Estimated by a model fitted to DFT

crystal, theory, remark, result
Pnnm RuSb2(010) on Imma SiB3(100), ML-predicted r²SCAN+rVV10, -, work of separation (WoS) 2.75 J m⁻²
HgCdO₂(100) [C2/m]/CdZnTe₂(100) [P-4m2] [zincblende (110)] interface, ML-predicted r²SCAN+rVV10, -, work of separation (WoS) 0.81 J m⁻²
P63/mcm Zr5Si3(0001) on P-3m1 SrZn2P2(0001), ML-predicted r²SCAN+rVV10, this method failed a lab check: work of separation, work of separation (WoS) 2.3 J m⁻²
P63/mmc Ti2AlN(10-10) on I41/amd ZrSiO4(100), ML-predicted r²SCAN+rVV10, this method failed a lab check: work of separation, work of separation (WoS) 0.88 J m⁻²
Zn(0001)/matlockite-type LaOBr(001) interface, ML-predicted r²SCAN+rVV10, this method failed a lab check: a work of adhesion's change between two substrates, interfacial cleavage energy 0.27 J m⁻²
C2/c SnNb2O6(100) on P63/mmc WS2(0001), ML-predicted r²SCAN+rVV10, -, work of separation (WoS) 0.22 J m⁻²
K(110)/scheelite-type LiYF₄(101) interface, ML-predicted r²SCAN+rVV10, this method failed a lab check: a work of adhesion's change between two substrates, interfacial cleavage energy 0.42 J m⁻²
SrHg(111) [Pm-3m]/Mo₂GaC(0001) [P6₃/mmc] interface, ML-predicted r²SCAN+rVV10, -, work of separation (WoS) 2.3 J m⁻²
PaAs₂(001) [P4/nmm]/PbTi₃O₇(001) [P2₁/m] interface, ML-predicted r²SCAN+rVV10, this method failed a lab check: work of separation, work of separation (WoS) 1.35 J m⁻²
I4/mmm SrGa4(112) on Im-3m V(110), ML-predicted r²SCAN+rVV10, -, work of separation (WoS) 2.87 J m⁻²
P4/mbm V3B2(110) on P63/mmc SrIn2P2(10-10), ML-predicted r²SCAN+rVV10, this method failed a lab check: work of separation, work of separation (WoS) 2.19 J m⁻²
LuPd(110) [Pm-3m]/NbAu₂(10-11) [P6/mmm] interface, ML-predicted r²SCAN+rVV10, -, work of separation (WoS) 3.3 J m⁻²
Rh(100) [Fm-3m]/FeB(110) [Pnma] interface, ML-predicted r²SCAN+rVV10, -, work of separation (WoS) 4.5 J m⁻²
Pd(001) on NbC(001) (rock salt structure), ML-predicted r²SCAN+rVV10, "this method has passed no lab check, and failed one on pairs that react", interfacial cleavage energy 3.15 J m⁻²
Fm-3m YSb(100) on I-43m Pd16S7(110), ML-predicted r²SCAN+rVV10, -, work of separation (WoS) 2 J m⁻²
YB₂(11-20) [P6/mmm]/SrNbO₃(010) [Pnma] interface, ML-predicted r²SCAN+rVV10, -, work of separation (WoS) 2.16 J m⁻²